Estimates for ideal, clean interfaces

We ran estimated r2SCAN+rVV10 on cubic KCl (110) covered by rhombohedral Sr$_2$NI (10$\bar{1}$4) and found that its work of separation (WoS) is 0.36 J/m2.
When half-Heusler LiZnP (110) covered by spinel Co$_3$O$_4$ (110) is calculated with estimated r2SCAN+rVV10, the work of separation (WoS) is 1.76 J/m2.